# Approximate values from a learned model for real and hypothetical materials (not first-principles results)

Within ML-r²SCAN, La2Pd2Pt (P4/mbm) is found to have an elastic constant (C12) of 83 GPa.
Within ML-r²SCAN, Ba2MgZn2 (C2/c) is found to have an elastic constant (C12) of 17 GPa.
La2CaC6 (Cmme, no. 67) was studied in ML-r²SCAN, where its elastic constant (C12) equals 45 GPa.
LaAg2GeAs (I4mm, no. 107) was studied in ML-r²SCAN, where its elastic constant (C12) equals 52 GPa.
Within ML-r²SCAN, La3Pd4Zn4 (C2/m, no. 12) is found to have an elastic constant (C12) of 73 GPa.
U2ScIr3Al4 (P-4m2) was studied in ML-r²SCAN, where its elastic constant (C12) equals 106 GPa.
LiMgSc2WO7 (Cmcm) was studied in ML-r²SCAN, where its elastic constant (C12) equals 95 GPa.
TmNiAl4 (Cmcm, no. 63) was studied in ML-r²SCAN, where its elastic constant (C12) equals 49 GPa.